Machine-learning estimates, not calculations

Formula & Method & Remark & Interfacial work of separation [J/m²] \\
\hline
HfGe₂(001) deposited on cubic ZrO₂(111) & surrogate r²SCAN+rVV10 & this method failed a lab check: work of separation & 1.19 \\
CoPt(001) deposited on Ca₄Al₆O₁₃(100) & surrogate r²SCAN+rVV10 & this method failed a lab check: work of separation & 0.7 \\
HoMg(100) deposited on LaRh₂(100) & surrogate r²SCAN+rVV10 & - & 3.31 \\
TiTc(110) deposited on LaPd₃(110) & surrogate r²SCAN+rVV10 & - & 3.94 \\
HoS(100) deposited on Nb₄AlC₃(0001) & surrogate r²SCAN+rVV10 & - & 2.17 \\
HfRu(100) deposited on AuSn(10-11) & surrogate r²SCAN+rVV10 & - & 3.93 \\
Ba₂PbO₄(001) deposited on ZnCr₂O₄(100) & surrogate r²SCAN+rVV10 & - & 1.55 \\
Im-3m Nb(110) on Fd-3m YIr2(100) & surrogate r²SCAN+rVV10 & - & 4.33 \\